Surrogate-model predictions

3C-Ag(111)/anti-Ruddlesden-Popper Na4OI2(001); ML-estimated r2SCAN+rVV10 (remark: this method failed a lab check: work of separation); W_sep: 0.38 J/m2
Pm-3m YAg(111) on P63/mcm Y5Ge3(0001); ML-estimated r2SCAN+rVV10; W_sep: 2.42 J/m2